Machine-learning estimates, not calculations

{"compound": "cubic Y2O3", "space_group": "Ia-3", "system": "Se on O's site next to Si on Y's site", "method": "surrogate HSE", "binding energy (positive if they attract) (Se_O(-1) + Si_Y(-2) → Se_O–Si_Y(-3)) [eV]": 1.31}
{"compound": "monoclinic HfO2", "space_group": "P2_1/c", "system": "Li–Si defect pair (Li_Hf–Si_Hf)", "method": "surrogate HSE", "binding energy (positive if they attract) (Li_Hf(-3) + Si_Hf(-1) → Li_Hf–Si_Hf(-4)) [eV]": 0.31}
{"compound": "GaAs", "system": "As–Na defect pair (As_Ga–Na_Ga)", "method": "ML-predicted HSE", "binding energy (positive if they attract) (between neutral defects) [eV]": 2.25}
{"compound": "wurtzite beryllium monoxide", "system": "complex formed by a zinc substitutional on beryllium and a silver substitutional on beryllium", "method": "ML-estimated HSE", "binding energy (positive if they attract) (Ag_Be(+1) + Zn_Be(+1) → Ag_Be–Zn_Be(+2)) [eV]": -0.32}
{"compound": "rutile TiO2", "space_group": "P42/mnm", "system": "Si on Ti's site next to interstitial C", "method": "estimated HSE", "binding energy (positive if they attract) (between neutral defects) [eV]": 0.63}
{"compound": "zinc-blende AlAs", "space_group": "F-43m", "system": "Ag on Al's site next to Sn on Al's site", "method": "ML-estimated HSE", "binding energy (positive if they attract) (Ag_Al(-2) + Sn_Al(+1) → Ag_Al–Sn_Al(-1)) [eV]": 0.64}
{"compound": "InGaZnO4", "space_group": "P2/m", "system": "Hf on In's site next to Re on Zn's site, an ordered alloy", "method": "surrogate HSE", "binding energy (positive if they attract) (between neutral defects) [eV]": -0.14}
{"compound": "GaN", "system": "gallium divacancy (Vac_Ga–Vac_Ga)", "method": "ML-estimated HSE", "binding energy (positive if they attract) (v_Ga(0) + v_Ga(+1) → v_Ga–v_Ga(+1)) [eV]": 1}
{"compound": "β-Ga2O3", "system": "Ba–W defect pair (Ba_Ga–W_Ga)", "method": "ML-estimated HSE", "binding energy (positive if they attract) (between neutral defects) [eV]": 2.81}
{"compound": "AlN", "system": "P–Si defect pair (P_N–Si_N)", "method": "ML-estimated HSE", "binding energy (positive if they attract) (Fermi level at the valence band's top) [eV]": -0.26}
{"compound": "Si", "system": "Cr–N defect pair (Cr_i–N_i)", "method": "ML-estimated HSE", "binding energy (positive if they attract) (between neutral defects) [eV]": 2.17}
{"compound": "MgO", "system": "Cu–Na defect pair (Cu_i–Na_i)", "method": "surrogate HSE", "binding energy (positive if they attract) (Cu_i(-1) + Na_i(+1) → Cu_i–Na_i(0)) [eV]": 0.87}